{"compound": "Ti2Pd deposited on GaAs(110)", "method": "ML-r2SCAN with HSE06 band edges", "remark": "this method failed a lab check", "electron barrier height [eV]": 0.44}
{"compound": "RuO2 deposited on Si(110)", "method": "ML-r2SCAN with HSE06 band edges", "remark": "this method failed a lab check", "electron barrier height [eV]": 0.43}
{"compound": "HfRu on Si(111)", "method": "ML-r2SCAN with HSE06 band edges", "remark": "this method failed a lab check", "electron barrier height [eV]": 0.41}
{"compound": "HfNi2Si2 deposited on InP(001)", "method": "ML-r2SCAN with HSE06 band edges", "remark": "this method failed a lab check", "electron barrier height [eV]": 0.42}
{"compound": "Pt3In deposited on Cd2SeTe(001)", "method": "ML-r2SCAN with HSE06 band edges", "remark": "this method failed a lab check", "electron barrier height [eV]": 0.13}
{"compound": "MgIr2 deposited on 3C-SiC(110)", "method": "ML-r2SCAN with HSE06 band edges", "remark": "this method failed a lab check", "electron barrier height [eV]": 0.63}
{"compound": "Zr2Pd deposited on AlN(000-1)", "method": "ML-r2SCAN with HSE06 band edges", "remark": "this method failed a lab check", "electron barrier height [eV]": 1.34}
{"compound": "ScGa deposited on ZnO(000-1)", "method": "ML-r2SCAN with HSE06 band edges", "remark": "this method failed a lab check", "electron barrier height [eV]": -0.16}
{"compound": "NbO deposited on AlSb(001)", "method": "ML-r2SCAN with HSE06 band edges", "remark": "this method failed a lab check", "electron barrier height [eV]": 1.21}
{"compound": "ZrRu deposited on CdTe(001)", "method": "ML-r2SCAN with HSE06 band edges", "remark": "this method failed a lab check", "electron barrier height [eV]": 0.40}
{"compound": "PdCu deposited on AlGaN2(10-10)", "method": "ML-r2SCAN with HSE06 band edges", "remark": "this method failed a lab check", "electron barrier height [eV]": 2.31}
{"compound": "TiPt8 deposited on 6H-SiC(0001)", "method": "ML-r2SCAN with HSE06 band edges", "remark": "this method failed a lab check", "electron barrier height [eV]": 1.73}
{"compound": "In on N-terminated diamond(001)", "method": "ML-r2SCAN with HSE06 band edges", "remark": "this method failed a lab check", "electron barrier height [eV]": 3.38}
{"compound": "NiZn deposited on F-terminated diamond(111)", "method": "ML-r2SCAN with HSE06 band edges", "remark": "this method failed a lab check", "electron barrier height [eV]": 0.69}
{"compound": "Ca5Au3 deposited on SiGe(110)", "method": "ML-r2SCAN with HSE06 band edges", "remark": "this method failed a lab check", "electron barrier height [eV]": 0.69}
{"compound": "NbGa3 on c-BN(001)", "method": "ML-r2SCAN with HSE06 band edges", "remark": "this method failed a lab check", "electron barrier height [eV]": 3.10}
{"compound": "YIr deposited on H-terminated diamond(111)", "method": "ML-r2SCAN with HSE06 band edges", "remark": "this method failed a lab check", "electron barrier height [eV]": 3.55}
{"compound": "Re2P deposited on 4H-SiC(0001)", "method": "ML-r2SCAN with HSE06 band edges", "remark": "this method failed a lab check", "electron barrier height [eV]": 1.29}
{"compound": "ScRh deposited on GaP(001)", "method": "ML-r2SCAN with HSE06 band edges", "remark": "this method failed a lab check", "electron barrier height [eV]": 0.90}
{"compound": "Nb3Ir deposited on GaN(10-10)", "method": "ML-r2SCAN with HSE06 band edges", "remark": "this method failed a lab check", "electron barrier height [eV]": 0.84}
{"compound": "Dy deposited on β-Ga2O3(100)", "method": "ML-r2SCAN with HSE06 band edges", "remark": "this method failed a lab check; 4f levels left out", "electron barrier height [eV]": 0.06}
{"compound": "Pd5B2 deposited on β-Ga2O3(-201)", "method": "ML-r2SCAN with HSE06 band edges", "remark": "this method failed a lab check", "electron barrier height [eV]": 0.32}
{"compound": "Zr5Ge3 deposited on AlGaSb2(110)", "method": "ML-r2SCAN with HSE06 band edges", "remark": "this method failed a lab check", "electron barrier height [eV]": 0.39}
{"compound": "MoPt2Si3 deposited on Si(001), with Te segregated at the interface", "method": "ML-r2SCAN with HSE06 band edges", "remark": "this method failed a lab check", "electron barrier height [eV]": 0.48}